Estimates, from a fitted model

# ML-estimated average volume per atom [Å³]; ML-estimated room-temperature thermal conductivity [W/(m K)]; ML-estimated formation enthalpy [eV/atom]
Na2BaP2O7 = 13.69, 1.42, -2.82
Na2SrSi2O6 = 13.61, 1.65, -2.98
GdMgAgSe₃ = 23.7, 0.83, -1.40
YbFe₂BrO₄ = 14.20, 5.2, -2.22
Sr₂CrZnO₆ = 12.35, 2.35, -2.44
NbH₅ = 7.77, 16.0, 0.05
La₀.₂Sr₀.₈Fe₀.₇₅Ni₀.₂₅O₃ = 11.94, 2.44, -2.35
VCdLiO4 = 12.29, 3.00, -2.18
SbSe3 = 27.6, 1.06, -0.16
Ba₂Ru₂Se₃O₂ = 20.8, 1.38, -1.53
RbBa₂CuS₄ = 27.6, 0.85, -1.56
PH₆ClO₂ (space group Cmme, No. 67) = 11.51, 1.58, -0.78
Na₃Al₄Cr₂O₁₂ = 11.69, 3.69, -2.76
Mg7As6Ag4O24 = 12.09, 2.19, -1.95
SmSc₃Cd₄O₁₂ = 12.69, 2.38, -2.60
HgTe₆BrNCl₄O₂ = 27.2, 0.53, -0.49